ML estimates for known or invented materials (not simulated directly):

We ran ML-r²SCAN on the (001) face of Na$_2$ZrO$_3$ (C2/m, monoclinic) and found that its valence band maximum below the vacuum level is 3.62 eV.
When the (0001) face of KSbSe$_3$ (R$\bar{3}$, rhombohedral) is calculated with ML-r²SCAN, the valence band maximum below the vacuum level is 4.02 eV.
When the (30-31) surface of K2TiSi3O9 (P63/m) is calculated with ML-r²SCAN, the valence band maximum below the vacuum level is 6.08 eV.
We ran ML-r2SCAN+rVV10 on the (011) face of PdSn$_4$O$_9$P$_2$ (P$\bar{1}$, triclinic) and found that its valence band maximum below the vacuum level is 5.62 eV.